Approximate values from a learned model for real and hypothetical materials.

| compound | space group | system | functional | remark | result |
|---|---|---|---|---|---|
| Mg4B6O12Te | I-43m | - | ML-DFT (LDA) | - | total (electronic + ionic) dielectric constant 8 |
| amorphous Hf45Al40Zr15 oxynitride with 20% N | - | - | ML-DFT-r2SCAN | a learned potential made the glass | static dielectric constant ε_0 17 |
| LaBi3O6 | C2/c | (010) surface plane | ML-r2SCAN+rVV10 | - | ionisation energy 5.1 eV |
| sodium aurate | I41/amd | - | ML-DD-RSH-CAM with spin-orbit coupling | - | predicted E_g 4.4 eV |
| TiCr2ScTe2 | P63/mmc | neutral vacancy on the scandium sublattice, at the Sc-rich extreme | ML-DFT-r2SCAN | - | E_form 1.7 eV |
| RbGaS2 | I4/mcm | - | ML-DFT-HSE06 | - | predicted E_g 3.7 eV |
| La2Y2TiNb5Si2C4 | I4/mmm | neutral vacancy on the lanthanum sublattice, at the La-rich extreme | ML-DFT-r2SCAN | - | E_form 3.4 eV |
| film of ZrCu5 on F-terminated diamond (110) | - | - | ML-r2SCAN with HSE06 band edges | this method failed a lab check | n-SBH 0.7 eV |